A fitted model's guesses for possibly hypothetical materials (not simulated directly)

monoclinic Au2SrF8 (No. 13)
functional: ML-GW (G0W0 from r²SCAN)
estimated bandgap energy: 6.28 eV

hexagonal Ta6Ce2O19 (No. 193)
functional: ML-DFT-HSE06
estimated bandgap energy: 3.27 eV

tetragonal NaTl2SbBr6 (No. 132)
functional: ML-DFT-HSE06
estimated bandgap energy: 2.71 eV

rhombohedral BiSeI (No. 166)
functional: ML-DFT-HSE06
estimated bandgap energy: 1.60 eV

monoclinic HgCl2·4H2O (No. 14)
functional: ML-DFT-HSE06
estimated bandgap energy: 4.10 eV

KCs3Zn2B4O10 (P-1)
functional: ML-DFT-HSE06
estimated bandgap energy: 5.18 eV

Sc2TiS5 (C2/m)
functional: ML-DFT-HSE06
estimated bandgap energy: 1.31 eV

MgAl3HgAs3S11 (P-1)
functional: ML-DFT-HSE06
estimated bandgap energy: 2.89 eV

AsO2(CH4N2)(CH5PO3N2)3(OH) (P1)
functional: ML-HSE06+D3
estimated bandgap energy: 5.47 eV

rhombohedral GaNdTe2 (No. 166)
functional: ML-DFT-HSE06
remark: 4f levels left out
estimated bandgap energy: 0.30 eV

Ga2Co5AgAs3 (Cc)
functional: ML-DFT-HSE06
estimated bandgap energy: 0.00 eV

triclinic C5H10Cl3MoO2 (No. 2)
functional: ML-DFT-HSE06
estimated bandgap energy: 2.83 eV

trigonal SbPHBr (No. 156)
functional: ML-HSE06+D3
estimated bandgap energy: 2.07 eV

monoclinic BiLaBaO4 (No. 15)
functional: an ML model of an optimally tuned hybrid with spin-orbit coupling
estimated bandgap energy: 3.87 eV

monoclinic RuNiCu2K2Se10 (No. 11)
functional: ML-DFT-HSE06
estimated bandgap energy: 1.12 eV

Ca8Mg4B3P3S12 (P-1)
functional: ML-DFT-HSE06
estimated bandgap energy: 2.38 eV

monoclinic Bi2Pb3S6 (No. 12)
functional: ML-DFT-HSE06
estimated bandgap energy: 1.07 eV

tetragonal BeBaSe2 (No. 122)
functional: ML-DFT-HSE06
estimated bandgap energy: 2.76 eV

tetragonal InMnScI8 (No. 107)
functional: ML-DFT-HSE06
estimated bandgap energy: 2.16 eV

Cu2Zn3S4 (C2)
functional: ML-DFT-HSE06
estimated bandgap energy: 2.03 eV

tetragonal Nb2NiO6 (No. 136)
functional: ML-DFT-HSE06
estimated bandgap energy: 3.68 eV

BaMgTiSe2O10 (P3m1)
functional: ML-DFT-HSE06
estimated bandgap energy: 4.38 eV

triclinic C12H26I2CaN6Os8 (No. 2)
functional: ML-DFT-HSE06
estimated bandgap energy: 2.43 eV

BiCrNbO6 (Cmm2)
functional: ML-DFT-HSE06
estimated bandgap energy: 0.71 eV

monoclinic K3H2I3 (No. 12)
functional: ML-DFT-HSE06
estimated bandgap energy: 5.29 eV

Sn4H12O10Sr (P-1)
functional: ML-DFT-HSE06
estimated bandgap energy: 3.78 eV

orthorhombic ZnHoCsSe3 (No. 63)
functional: ML-GW (G0W0 from r²SCAN)
remark: 4f levels left out
estimated bandgap energy: 3.86 eV

maricite-type VMnAgO4
functional: ML-DFT-HSE06
estimated bandgap energy: 3.12 eV

Pr8In3IrTa4O27S (P1)
functional: ML-DFT-HSE06
remark: 4f levels left out
estimated bandgap energy: 3.13 eV

trigonal ZrLiCsCl6 (No. 163)
functional: ML-DFT-HSE06
estimated bandgap energy: 5.21 eV

orthorhombic MgCs2I3Br (No. 71)
functional: ML-DFT-HSE06
estimated bandgap energy: 4.19 eV

tetragonal In5LiS8 (No. 111)
functional: ML-DFT-HSE06
estimated bandgap energy: 2.26 eV